Surrogate-model predictions

## beta-gallium oxide, pair made of interstitial hydrogen and a sodium-on-gallium substitution
ML-estimated hybrid DFT (HSE06) results
remark: shallow levels aren't counted
(0/1-) thermodynamic transition level above the valence band edge: 1.08 eV